monoclinic TlGaAg$_{6}$I$_{8}$ in Cm
functional: ML-HSE06 hybrid DFT
high-frequency relative permittivity: 5.0